Calculated results with some random noise added

formula	symmetry	system	functional	remark	result
monoclinic HfO2	-	Cu_i defect in the first coordination shell of one Y atom in place of a host Hf atom	approximate HSE06	-	binding energy with the Fermi level at mid-gap 0.75 eV
monoclinic ZrO2	-	Si on Zr's site next to a vacancy of Zr	approximate HSE06	Si_Zr–v_Zr(-4) may not be converged; v_Zr can rearrange into a lower defect	binding energy (positive if they attract) (Si_Zr(0) + v_Zr(-4) → Si_Zr–v_Zr(-4)) 2.42 eV
silicon	-	C on Si's site next to interstitial Li	approximate HSE06	-	binding energy (Fermi level at the conduction band's bottom) -0.08 eV
wurtzite GaN	P63mc	nearest-neighbor pair of a missing Ga atom and Sc on the Ga site	approximate HSE06	Sc_Ga–v_Ga can rearrange into a lower defect	complex binding energy for total charge -2 0.27 eV
monoclinic Ga2O3	-	S at a site normally held by O adjacent to Cl occupying one O site	approximate HSE06	Cl_O–S_O(+5) may not be converged; S_O(+4) may not be converged; the host may rearrange around S_O(+4)	binding energy at E_F = the host's own trapped hole's level -0.74 eV